Machine-learning estimates, not calculations

Calculations on the cubic RuAl(110)/rhombohedral RbHoSe2(10-14) interface with estimated r2SCAN+rVV10 (remark: this method failed a lab check: work of separation) yield an ideal work of separation of 1.29 J/m².

With estimated r2SCAN+rVV10, we obtain for the Os(0001)–Y2Si2O7(111) interface (remark: this method failed a lab check: a work of adhesion's change between two substrates) an ideal work of separation of 0.95 J/m².

With estimated r2SCAN+rVV10, we obtain for the oP10-CrB4(101)/hcp Er(10-10) interface an ideal work of separation of 3.87 J/m².

With estimated r2SCAN+rVV10, we obtain for the MoSi2-type TaNi2(001)/cubic BaS(100) interface (remark: this method failed a lab check: work of separation) an ideal work of separation of 1.48 J/m².

With estimated r2SCAN+rVV10, we obtain for the cubic ScPt(110)/cubic CsPbCl3(110) interface (remark: this method failed a lab check: work of separation) an ideal work of separation of 1.07 J/m².

With estimated r2SCAN+rVV10, we obtain for the cubic K2Se(110)/cubic CuCl(110) interface an ideal work of separation of 0.73 J/m².

Calculations on the tetragonal VNi3(112)/orthorhombic PtF4(100) interface with estimated r2SCAN+rVV10 (remark: this method failed a lab check: work of separation) yield an ideal work of separation of 2.92 J/m².

Calculations on the Sr(111)–N-terminated tungsten carbide-structured TaN(10−12) interface with estimated r2SCAN+rVV10 (remark: this method has passed no lab check, and failed one on pairs that react) yield an ideal work of separation of 2.14 J/m².

With estimated r2SCAN+rVV10, we obtain for the fcc Cu(100)/orthorhombic SrH2(011) interface (remark: this method failed a lab check: work of separation) an ideal work of separation of 1.49 J/m².

With estimated r2SCAN+rVV10, we obtain for the cubic ZrB12(110)/cubic ScPdSb(110) interface (remark: this method failed a lab check: work of separation) an ideal work of separation of 2.72 J/m².

Calculations on the hexagonal SrAg5(0001)/fcc Pt(100) interface with estimated r2SCAN+rVV10 yield an ideal work of separation of 3.61 J/m².

Calculations on P41212 Ti5Si4(001) on I4/mcm Hf2Si(001) with estimated r2SCAN+rVV10 yield an ideal work of separation of 4.02 J/m².

Calculations on the tetragonal NiF2(101)/TiO2(101) (P4_2/mnm) interface with estimated r2SCAN+rVV10 yield an ideal work of separation of 2.39 J/m².

Calculations on the orthorhombic PbCl2(100)/orthorhombic GaO2H(100) interface with estimated r2SCAN+rVV10 yield an ideal work of separation of 0.43 J/m².

Calculations on the hexagonal InGaO3(11-20)/rhombohedral CuFeO2(01-12) interface with estimated r2SCAN+rVV10 yield an ideal work of separation of 1.23 J/m².

Calculations on the tetragonal BaTiO3(110)/cubic IrP3(110) interface with estimated r2SCAN+rVV10 yield an ideal work of separation of 1.18 J/m².

Calculations on the hexagonal LaCu2(10-11)/tetragonal ZrH2(112) interface with estimated r2SCAN+rVV10 yield an ideal work of separation of 1.82 J/m².

Calculations on the α-Ga(100)/rhombohedral Ni3C(01-12) interface with estimated r2SCAN+rVV10 yield an ideal work of separation of 3.46 J/m².

Calculations on the cubic AuZn(111)/NiAs-type RhTe(10-10) interface with estimated r2SCAN+rVV10 yield an ideal work of separation of 1.5 J/m².

With estimated r2SCAN+rVV10, we obtain for R-3m RbHoS2(10-14) on R-3m KYS2(10-14) an ideal work of separation of 1.04 J/m².

Calculations on the cubic BaTe(100)/tetragonal Zr3GeO8(001) interface with estimated r2SCAN+rVV10 yield an ideal work of separation of 0.81 J/m².

With estimated r2SCAN+rVV10, we obtain for the cubic LaTe(100)/hexagonal GaS(0001) interface (remark: this method failed a lab check: work of separation) an ideal work of separation of 0.51 J/m².

With estimated r2SCAN+rVV10, we obtain for the orthorhombic SrSnO3(010)/cubic KZnF3(100) interface an ideal work of separation of 2.11 J/m².

With estimated r2SCAN+rVV10, we obtain for the tetragonal TiGa3(101)/tetragonal Ti2N(110) interface an ideal work of separation of 3.85 J/m².

With estimated r2SCAN+rVV10, we obtain for the cubic TiW(100) [bcc (100)]/cubic Ir3Ge7(110) interface an ideal work of separation of 3.81 J/m².

Calculations on the zinc-blende BeTe(110)/orthorhombic LaInO3(110) interface with estimated r2SCAN+rVV10 yield an ideal work of separation of 0.89 J/m².

With estimated r2SCAN+rVV10, we obtain for the L21 Co2FeAl(111)/kagome CoSn(10-10) interface an ideal work of separation of 3.54 J/m².

Calculations on the α-V3S(110)/hexagonal Ru(0001) interface with estimated r2SCAN+rVV10 yield an ideal work of separation of 4.16 J/m².

Calculations on I41/amd TbVO4(110) on Pn-3m Cu2O(111) with estimated r2SCAN+rVV10 yield an ideal work of separation of 1.25 J/m².

Calculations on the rhombohedral KYS2(0001)/cubic GaAs(111)B interface with estimated r2SCAN+rVV10 yield an ideal work of separation of 0.65 J/m².

With estimated r2SCAN+rVV10, we obtain for P63/mmc Hf(10-11) on Pnma TlAgTe(101) (remark: this method failed a lab check: work of separation) an ideal work of separation of 2.1 J/m².

With estimated r2SCAN+rVV10, we obtain for the rhombohedral Ni3S2(10-11)/hexagonal SrP(10-10) interface (remark: this method failed a lab check: work of separation) an ideal work of separation of 1.46 J/m².